Within ML-GGA-PBEsol, C2Cr2Mo7O3Ta2 (space group No. 164) is found to have a bulk modulus of 266 GPa. Ac2CeO5 (space group No. 63) was studied in ML-PBE0, where its static permittivity equals 16.5. the InGaAs2(001)–TiGe2 interface was studied in ML-r²SCAN, where its interface energy equals 0.85 J/m². Within ML-HSE, C8H12BiCu2I5N4 (space group No. 2) is found to have a predicted band gap of 2.83 eV. amorphous AsSbS (atomic ratio As:Sb:S = 46:37:17) was studied in ML-r2SCAN with HSE06's shift (remark: a learned potential made the glass; this method failed a lab check), where its predicted Tauc gap equals 0.45 eV. Within ML-r²SCAN, CaMg2Zn9 (space group R-3m) is found to have a plasma frequency of 5.27 eV. Ga15Ni2As9Se13 (space group Pbcm) was studied in ML-HSE06, on the structure from r2SCAN+rVV10, where its electronic permittivity in HSE06 equals 8.7. La8PtSi5 (space group No. 82) was studied in ML-r²SCAN, where its predicted band gap equals 0.00 eV. Cd(0001) on a KBr(001) (rock salt structure) substrate was studied in ML-r2SCAN+rVV10 with HSE06 band edges, where its electron barrier equals 2.37 eV. the ZnSe(110)–Ti2In5 interface was studied in ML-r2SCAN with HSE06 band edges (remark: this method failed a lab check), where its electron barrier equals 0.84 eV. B2C2Mg (space group No. 60) was studied in ML-r²SCAN, where its electronic permittivity by r2SCAN equals 8.2. A substitutional Br impurity at the Se site in Mg2P2Se6 (space group No. 148) was studied in ML-HSE (remark: further charges may be stable), where its transition level above valence band (0/-1) equals 1.58 eV. Within ML-GGA-PBEsol, Y2Zr6Ge3C (space group R-3m) is found to have a phonon-limited resistivity at 300 K of 100 μΩ cm. TiAl(101) on Mo2N(101) (anti-anatase structure) was studied in ML-r2SCAN+rVV10 (remark: this method failed a lab check), where its work of separation equals 4.19 J/m². H at an interstitial site in CdHg3Se4 (space group No. 31) was studied in an ML model of the study of a defect (r2SCAN, against HSE06's band edges) (remark: further charges may be stable), where its defect's formation energy in mid-gap, under the growth that favours it equals 0.65 eV. Within ML-r²SCAN, Si2H22C13O6 (space group No. 4) (at 300 K) is found to have an isotopically pure lattice thermal conductivity of 1.11 W/(m K).